Estimated by a model fitted to DFT

* P63/mmc Co(0001) on Fm-3m Cs2PtCl6(111): estimated r²SCAN+rVV10 (remark: this method failed a lab check: work of separation) work of separation 0.7 J/m^2